Estimates from a network trained on simulations for real and hypothetical materials.

| crystal | symmetry | theory | remark | result |
|---|---|---|---|---|
| Ca(HF)F₂·H₂Cl | Cmc2₁, no. 36 | ML-HSE06+D3 | - | predicted bandgap 7.68 eV |
| amorphous Ga0.7Zr0.3O1.65 on GaN | - | ML-r2SCAN with hybrid band edges | a learned potential made the glass; this method failed a lab check | electron injection barrier 0.91 eV |
| Na3Cd2SbO6 | C2/c | ML-r2SCAN+U | without LO-TO splitting | maximum zone-center phonon frequency (no LO-TO splitting) 583 cm^-1 |
| K₂Mg₂(SeO₄)₃ | P2₁3, no. 198 | ML-HSE06 hybrid DFT | without LO-TO splitting | maximum zone-center phonon frequency (no LO-TO splitting) 969 cm^-1 |